Estimates, from a fitted model

Columns: ML-estimated bulk modulus [GPa]; ML-estimated melting point [kelvin]; ML-estimated highest Γ-point phonon frequency [THz]; ML-estimated thermal expansion coefficient [×10⁻⁶ K⁻¹]
N₁₀STe₂Yb₄Zr₆ = 143 2239 20 7.9
NdMn₀.₀₅Co₁.₆₆As₂ (neodymium manganese cobalt arsenide) (space group I4/mmm) = 85 1582 8.3 15
DyAlS3 = 77 1432 13 12
intermetallic Mn₃.₅₅Au₀.₄₅ = 102 1482 8.7 15
Sr₀.₉₇Ca₀.₀₃CdO₃ (strontium calcium cadmium oxide) = 96 1413 22 14
Ba₂H₂O₅Si = 60 1327 71 14
Ge₂Ru = 169 1514 9.3 10
BPd₃Y = 151 1560 16 11
ScGaO₃ (scandium gallium oxide) = 197 2205 21 8.0
intermetallic CeFe₁.₁₆Co₂.₈₄Al₈ = 120 1464 13 12
As9Ru2O6 = 36.0 951 20 15
YB₀.₉₄Al₀.₀₆O₃ = 163 1846 37 7.0
YFe2C2 = 147 1853 21 9
intermetallic PrAlSn = 70 1606 8.9 14
BiNaO₈Si₃ = 59 1284 34 10
Ag₄C₁₂K₂O₂₄Pd₃ (space group P2₁/c) = 27.0 735 52 20
CoGeS = 128 1321 12 10
Ge₂H₆Te = 9.4 365 70 23
Rb₃Li₅IrS₆ (rubidium lithium iridium sulfide) = 29.4 1109 14 25
Cr0.16V0.84 = 165 1918 8.5 9
Hf₃.₄La₅O₁₇Ti₁.₆ = 157 2328 23 9
intermetallic ZnRu = 186 1641 6.9 11
Mn₀.₇₂₁₅Mg₀.₂₄₀₅Al₀.₀₉₈Si₀.₉₄O₂.₉₈₉ = 130 1529 32 7.8
CdH₄I₃N = 12.4 545 61 28
AgFO₆Te₃ (space group R3̄) = 40.3 867 23 17
Hf₂AgC (hafnium silver carbide) = 156 2224 17 7.9
O₃SbYb₃ = 97 1954 15 14
HfSb (hafnium antimonide) = 103 1971 6.0 10
Zn0.96Cr0.04O = 142 2056 17 4.7
YbInTe₃ (ytterbium indium telluride) = 30.1 1104 5.2 13
ReRuCoFe₀.₉Sb₀.₁ = 274 1767 7.7 9
Au₂Nd₂P₂S₁₁ = 40.4 1137 17 14